Surrogate-model predictions

1. monoclinic HfO2, interstitial Li paired with Be occupying one Hf site at nearest-neighbour distance: surrogate HSE06 (remark: shallow levels aren't counted) transition level above valence band (+1/-1) 1.14 eV